Surrogate-model predictions

surrogate r2SCAN+rVV10 run on cubic BaF2(111) covered by hexagonal Hf5Ge3(0001) (remark: this method failed a lab check: work of separation) finished: work of separation = 1.39 J/m2
surrogate r2SCAN+rVV10 run on cubic CoSi2(111) covered by cubic Ag(110) finished: work of separation = 2.03 J/m2